Compound  Theory  Remark  Result
Ga–Ge–Si–Se glass (4 at.% Ga, 33 at.% Ge, 25 at.% Si and 38 at.% Se)  ML-HSE06  a learned potential made the glass  estimated gap without tail states 1.84 eV
Ge–Si–As–Se glass (10 at.% Ge, 14 at.% Si, 22 at.% As and 54 at.% Se)  ML-r²SCAN+D3  a learned potential made the glass  estimated gap without tail states 1.81 eV
amorphous Ge20As17S63  ML-HSE06  a learned potential made the glass  estimated gap without tail states 2.99 eV
amorphous As27Si24Te49  ML-r²SCAN+D3  a learned potential made the glass  estimated gap without tail states 1.24 eV
amorphous Ge50Sb12S38  ML-HSE06  a learned potential made the glass  estimated gap without tail states 1.61 eV
Te-Al-La-O-N glass (cation ratio Te:Al:La = 46:34:20, N/(N+O) = 0.23)  ML-HSE06  a learned potential made the glass  estimated gap with tail states 3.24 eV
amorphous As50Mg37Ta13 oxide  ML-r²SCAN  a learned potential made the glass  estimated gap with tail states 3.59 eV
SiYTiOx glass (Si:Y:Ti = 55:35:10)  ML-r²SCAN  a learned potential made the glass  estimated gap with tail states 3.44 eV